Estimates, from a fitted model

For each compound: ML-estimated band gap [eV]; ML-estimated relative permittivity
Cs2HgS2(H2O)2, 3.0 8.8
CsH₂(IO₃)₃, 4.1 9.0
Na₂Ag₃Sb₃S₇, 1.9 22.9
Cu2GeSe4V (P3221), 1.1 12.4
Mg₃Sc₀.₀₄Sb₁.₉₉Te₀.₀₁, 0.9 27.5
La₈Bi₁.₇Al₀.₃S₁₅, 1.9 27.5
ZnCrInS₄, 1.8 12.9
TiBrSe, 1.4 10.9
Br₄Zr, 3.7 6.0
Mg₁.₇₂Cr₁.₂₈O₄, 2.5 9.6
Ba₅Mg₂Au₂O₃F₁₄, 3.3 8.4
GaAs₂I₉, 2.1 8.0
Sn0.6Si0.4C, 2.0 12.0
HoIO, 4.5 11.5
DySe2Ag (I41md), 1.7 16.2
CsNbCu₂Se₄, 2.0 7.8
BC₀.₁₅N₀.₈₅, 5.1 6.7
ZnCr₂Se₃.₄S₀.₆, 1.3 11.1
TbDy₂.₇V₀.₃S₆, 1.7 19.0
Cl₃F₁₀HgI, 3.4 5.8
MnIn₂(SN)₂, 1.3 16.3
B30H7.2F10.8, 4.2 5.1
Te₂V₂S₉, 1.1 14.4
Dy₀.₀₅Eu₀.₉₅H₂, 1.7 12.1